Surrogate-model predictions

ML-r2SCAN+rVV10 gives W5Si3(110) (I4/mcm) grown on LiZn(110) (Fd-3m) a work of separation of 2.81 J m⁻².